ML estimates for materials that may not exist.

When largely disordered MgRu on amorphous ZrO2 with 2 O/nm² between them is calculated with ML-DFT (r2SCAN) (remark: a learned potential made the glass), the work per unit area to separate the interface without relaxation is 4.19 J/m².

When a H interstitial defect (H_{i}) in tungsten diselenide (P6_3/mmc, no. 194) is calculated with ML-hybrid DFT (HSE06) (remark: further charges may be stable), the (+1/0) level relative to the valence band maximum is 1.18 eV.

When F vacancy in FrBeF3 (Pmn21) is calculated with ML-DD-RSH-CAM (remark: further charges may be stable), the (+1/0) level relative to the valence band maximum is 8.74 eV.

When Ag9H9C11Se11N6O4 (C222) is calculated with ML-r²SCAN+rVV10, the hole eff. mass is 1.66 mₑ.

When CdZnGa4Se4S4 (Pm, no. 6) is calculated with ML-DFT (r2SCAN), the r2SCAN-calculated ε_inf is 6.04.

We ran ML-DFT (r2SCAN) on the (100) facet of strontium orthogermanate (P2_1/m, no. 11) and found that its VBM depth below vacuum is 4.90 eV.

When Sc2Fe2Ge2C (C2/m, no. 12) is calculated with ML-DFT (r2SCAN), the plasma frequency ωp is 2.00 eV.

We ran ML-RPBE on the (210) surface of Ti5Cu (Fd-3m) and found that its adsorption energy of atomic nitrogen at the GGA-RPBE level is -3.22 eV.

We ran ML-DFT (r2SCAN) on YbPdIn (Cmmm, no. 65) and found that its formation energy from the elements is -0.80 eV per atom.

We ran ML-r²SCAN+rVV10 with HSE06 band edges on K (110) on an orthorhombic perovskite-type YAlO3 (100) substrate and found that its n-SBH is 2.21 eV.

When the (031) facet of indium antimonate (Imma, no. 74) (from the bulk band edges) is calculated with ML-DFT (r2SCAN), the VBM depth below vacuum is 7.60 eV.

When melt-quenched amorphous Ta2O5–ZnO (41.8 mol% Ta2O5, 58.2 mol% ZnO) is calculated with ML-r²SCAN+rVV10 (remark: a learned potential made the glass), the Young modulus is 93 GPa.

When the junction between Ga0.0625Al0.9375As and Ga0.0625Al0.9375P, strained to In0.3125Ga0.6875P (001) is calculated with ML-HSE06 with spin–orbit coupling (remark: this method failed a lab check), the valence band lineup (Al0.9375Ga0.0625As measured from Al0.9375Ga0.0625P) is 0.50 eV.

When Ga migration by the vacancy mechanism in YPt4Ga (Cmcm) (path: the easiest) is calculated with ML-r²SCAN on a learned potential's paths, the activation barrier for hopping is 1.64 eV.

When amorphous Zr53B47 at 2.442 g/cm³ is calculated with ML-r²SCAN+rVV10 (remark: a learned potential made the glass), the Young modulus is 172 GPa.

When melt-quenched amorphous Mg12Sb68Se20 (at.%) is calculated with ML-r²SCAN with HSE06's shift (remark: a learned potential made the glass; this method failed a lab check), the estimated Tauc band gap is 0.46 eV.

When amorphous Si50Al28Zr22 oxynitride with 53% N is calculated with ML-r²SCAN with HSE06's shift (remark: a learned potential made the glass; this method failed a lab check), the estimated Tauc band gap is 3.73 eV.

We ran ML-DFT (r2SCAN) on AgZr on amorphous HfSiO4 (remark: a learned potential made the glass) and found that its work per unit area to separate the interface without relaxation is 1.08 J/m².

When Be5Si2N6 (Pmm2, no. 25) is calculated with ML-hybrid DFT (HSE06), the high-frequency dielectric constant ε∞ is 4.28.

We ran an ML model of a dielectric-dependent hybrid with spin–orbit coupling on the junction between β-Ga1.75In0.25O3 and β-Ga1.5In0.5O3, strained to β-Ga2O3 (−201) (remark: this method failed a lab check) and found that its valence band lineup (β-In0.25Ga1.75O3 measured from β-In0.5Ga1.5O3) is -0.19 eV.

When YRh2 on Si(111) is calculated with ML-r²SCAN with HSE06 band edges (remark: this method failed a lab check), the n-SBH is 0.53 eV.

When a-Fe60Co21W8P11 (at.%) is calculated with ML-DFT (r2SCAN) (remark: a learned potential made the glass; the modulus is about 15% above a fully relaxed glass's), the Young modulus is 157 GPa.

We ran ML-DFT (r2SCAN) on the (041) facet of Cs8CrAs14O4 (C2, no. 5) and found that its surface energy is 0.10 J/m².

When amorphous SiO2/HfO2 with an oxide layer of 50% Ba and 50% Tl is calculated with ML-DFT (r2SCAN) (remark: a learned potential made the glass; this method failed a lab check; the HfO2 is largely crystalline), the Vth change is -1.284 V.